Estimates from a network trained on simulations for possibly hypothetical materials:

ML-r²SCAN run on Ba4V3Cu10Pd14 in P-62m finished: ρ × λ (best axis) = 26.2 ×10⁻¹⁶ Ω m²
ML-r²SCAN run on (100) Rb2ScPuO6 surface in Fm-3m finished: predicted band gap at the surface = 1.37 eV
ML-r²SCAN run on Ca2GaSi2 in C2/m finished: formation energy per atom including spin-orbit coupling = -0.54 eV per atom
ML-r2SCAN+rVV10 run on Rb3La2CeS6 in I-4 finished: band gap pressure coefficient = -45 meV/GPa
ML-r²SCAN run on Zn2IrPt5Au4 in I4/mmm finished: interconnect figure of merit ρλ = 11.9 ×10⁻¹⁶ Ω m²
ML-r2SCAN+U run on Mn2NbNi2P2O13 in P21/c finished: E(next same-spin CB) − E(lowest CB) = 0.03 eV
ML-r²SCAN run on Sc2Mn3Cu in R-3m finished: transport spin polarization Pt = 30 %
ML-r²SCAN run on Ca5Ta4O15 in P-3c1 finished: Fröhlich polaron constant α of conduction electrons = 4.3
ML-r²SCAN run on Mg5Zn6Ga6Ru5 in P4/mmm finished: width of the energy range where the principal components of Re ε differ in sign = 0.000 eV
ML-HSE run on La4Si3O12 in I-43d finished: predicted minimum direct band gap = 6.47 eV
ML-r²SCAN run on CuZnGa in Pmma finished: formation energy per atom including spin-orbit coupling = -0.06 eV per atom
ML-r2SCAN+rVV10 run on amorphous Si89Al11 oxynitride with 5% N (remark: a learned potential made the glass) finished: mean bond length = 1.640 Å
ML-r²SCAN run on ZrPtAu in P-4m2 finished: E_coh with spin-orbit coupling = 5.69 eV per atom
ML-r2SCAN+rVV10 run on B16H20MnN8O6 in P-1 finished: E(next same-spin CB) − E(lowest CB) = 0.15 eV
ML-r2SCAN+rVV10 run on W (110)–WO3 (010) interface (remark: this method failed a lab check) finished: angle of contact = 126 °
ML-r2SCAN+rVV10 run on O2H7N3S in P21/c finished: valence band DOS mass = 8.4 m₀